Estimated by a model fitted to DFT

Task: estimate the ML-predicted r2SCAN result for the S_Ni–V_Ni complex in NiSi (space group Pnma) (orthorhombic).
Answer: hopping barrier for long-range diffusion 2.12 eV

Task: estimate the surrogate r2SCAN result for the interstitial Bi atom in charge state +1 in fluorite CaF2.
Answer: activation energy for migration 1.28 eV